Ba2CoGa3Sn4 (P-4m2) by ML-r²SCAN → interband ε2 (0.75 eV) 37
CaAuO2 (Pmma) by ML-r²SCAN → interband ε2 (0.75 eV) 1.1
TiZn2Al5 (I4/mmm) by ML-r²SCAN → interband ε2 (0.75 eV) 57
Rh2PdNi8 (P-1) by ML-r²SCAN → interband ε2 (0.75 eV) 66
Ca13Mg7Zn2Pt4Au8 (Pc) by ML-r²SCAN → interband ε2 (0.75 eV) 54
Hf2CoPd (C2/m) by ML-r²SCAN → interband ε2 (0.75 eV) 49
TbAgSn (P-62m) by ML-r²SCAN → interband ε2 (0.75 eV) 19
TiIr3In2 (P4/mmm) by ML-r²SCAN → interband ε2 (0.75 eV) 29